Surrogate-model predictions

{"compound": "monoclinic hafnium oxide", "space_group": "P21/c, #14", "system": "K-vacancy pair (K_i–V_Hf)", "method": "ML-estimated DFT-HSE06", "binding energy (positive if they attract) (v_Hf(-1) + K_i(+1) → v_Hf–K_i(0)) [eV]": 2.49}